Estimates, from a fitted model

ML-estimated formation enthalpy [eV/at.]
HgCd -0.05
Zr2N2O -2.43
tungsten(V) fluoride (C2/m, no. 12) -2.56
ScClO -3.34
GaCl3F6 -1.45
La3GdO6 -3.75
Au4Rh 0.06
SbPIrO6 -1.66
Cu3N2O8 -0.49
MnINO3 -0.76
CsGe2I5 -0.67
Sm2Sn2S7 -1.38
LaIr -0.65
LaS4 -1.40
strontium orthogermanate -2.86
Ti2Fe3 -0.24